# A fitted model's guesses for materials that may not exist (not first-principles results)

Crystal  Functional  Remark  V_t shift [V]
a-SiO₂/a-HfO₂ (oxide layer: 50% W + 50% Ra)  ML-r2SCAN  a learned potential made the glass; this method failed a lab check; the HfO2 is largely crystalline  -0.818